A fitted model's guesses for materials that may not exist

Pb52P48 glass (2.467 g/cm3)
functional: ML-r2SCAN+rVV10
remark: a learned potential made the glass
modulus of elasticity: 49 GPa

81SiO2–12.5B2O3–3.6P2O5–3La2O3 glass (mol%)
functional: ML-r²SCAN
remark: a learned potential made the glass
static dielectric constant ε0: 4.4

SiPH10C7NO8 (#9)
functional: ML-DD-r2SCANH with spin-orbit coupling
predicted E_gap: 7.1 eV

C6H2PO2F5 (P21)
functional: ML-r2SCAN, quasi-harmonic to first order
αV/3 at room temperature (r2SCAN): 24 ppm/K

amorphous Ga17Te83
functional: ML-r2SCAN+rVV10
remark: a learned potential made the glass
dens.: 5.5 g/cm3

CuCrO4 (#2)
functional: ML-HSE06, on the structure from r2SCAN
clamped-ion dielectric permittivity ε(∞): 4.4

RbMnO4 (#62)
functional: ML-r2SCAN+U
predicted E_gap: 2.4 eV

Cd2UO5 (#15), at 300 K
functional: ML-r²SCAN
lattice contribution to thermal conductivity in the isotopically pure limit: 1.5 W m⁻¹ K⁻¹

NbAu2/Si (111), with interfacial P
functional: ML-r²SCAN
energy per unit interface area: 0.7 J/m2

Ba5Ca (#12)
functional: ML-HSE06
predicted E_gap: 0.0 eV

R-3 YI3 (0001) on a C2/m Ca3V2O8 (100) substrate
functional: ML-r2SCAN+rVV10 with HSE06 band edges
valence band discontinuity ΔEv (positive if higher in the film): 0.9 eV

Y3Ta2InGaSi (P21/m), (211) surface
functional: ML-r²SCAN
surface energy σ: 1.5 J/m2